These calculated values have been blurred a little, so none is exact

wurtzite AlN in P63mc, nearest-neighbor pair of a Ti atom occupying an Al site and O on the N site
functional: approximate HSE06
binding energy with pair and constituents neutral: 1.85 eV

sapphire (Al2O3), Ge on Al's site next to Ti on Al's site
functional: approximate HSE06
remark: some electrons of Ge_Al–Ti_Al(-3) may be the host's own
transition level above valence band (-2/-3): 7.48 eV

4H-SiC, complex of Si substituting for C and a C_i interstitial
functional: approximate HSE06
remark: Si_C–C_i(+4) has rearranged away from the named sites; Si_C–C_i(+4) may not be converged
complex binding energy with E_F at the valence band's top: 5.62 eV

crystalline InGaZnO4, with Ga and Zn ordered in rows, complex of Sn on the Ga sublattice and Sn on the In sublattice at nearest-neighbour separation
functional: approximate HSE06
complex binding energy with E_F at the valence band's top: 0.06 eV

β-Si3N4, single O atom replacing N in the first coordination shell of Mg at a site normally held by Si
functional: approximate HSE06
binding energy (positive if they attract) (Mg_Si(0) + O_N(+1) → Mg_Si–O_N(+1)): 1.28 eV

monoclinic ZrO2, Y_Zr substitution
functional: approximate HSE06
ε(0/-1) measured down from the conduction band edge: 4.16 eV

ferroelectric orthorhombic HfO2, La_Hf-Y_Hf pair
functional: approximate HSE06
neutral-state association energy: 0.83 eV

CaF2 in Fm-3m, O on F's site next to interstitial H
functional: approximate HSE06
association energy for O_F(-1) + H_i(-1) → O_F–H_i(-2): -0.33 eV

zircon-type HfSiO4, vacancy on the O sublattice directly beside the V_Si defect
functional: approximate HSE06
remark: v_O–v_Si can rearrange into a lower defect
thermodynamic -2/-3 level above the valence band: 5.74 eV

hexagonal BN, Be at a site normally held by B in the first coordination shell of the B monovacancy
functional: approximate HSE06
remark: Be_B–v_B can rearrange into a lower defect; v_B can rearrange into a lower defect
binding energy (positive if they attract) (Be_B(-1) + v_B(0) → Be_B–v_B(-1)): 1.22 eV

α-quartz SiO2, C_O-V_O complex
functional: approximate HSE06
remark: C_O–v_O(+1) has rearranged away from the named sites; C_O–v_O(0) has rearranged away from the named sites
+1/0 level, VBM-referenced: 4.03 eV

wurtzite BeO, complex of substitutional boron on the beryllium sublattice and a V_Be vacancy
functional: approximate HSE06
binding energy, neutral complex from neutral partners: 7.54 eV

Ni in Fm-3m, Pd migration by the vacancy mechanism, fcc, on Ni's site, paired with a vacancy of Ni
functional: approximate r2SCAN
rate-limiting migration barrier (in all three dimensions): 1.35 eV

diamond cubic Si, F_i defect paired with interstitial C at nearest-neighbour distance
functional: approximate HSE06
transition level above valence band (0/-1): 0.59 eV

Hf0.5Zr0.5O2 in hafnia's polar orthorhombic form, with Hf and Zr in alternate (001) planes, Al on Zr's site next to Al on Zr's site
functional: approximate HSE06
remark: the host may rearrange around Al_Zr–Al_Zr(0)
E_B (neutral): 1.91 eV

rhombohedral LaAlO3, Mg_i [+2]
functional: approximate r2SCAN
remark: 2 of the search's elastic bands or relaxations gave no result, which could hide a lower path
migration barrier (in all three dimensions): 0.72 eV